Machine-learning estimates, not calculations

cubic Ir(110)/trigonal Tm₂O₂S(0001)
functional: ML-estimated r²SCAN+rVV10
remark: this method failed a lab check: work of separation
W_sep: 2.1 J/m2

hexagonal Tm(101̄1)/cubic Cu₁₅Si₄(110)
functional: ML-estimated r²SCAN+rVV10
W_sep: 3.3 J/m2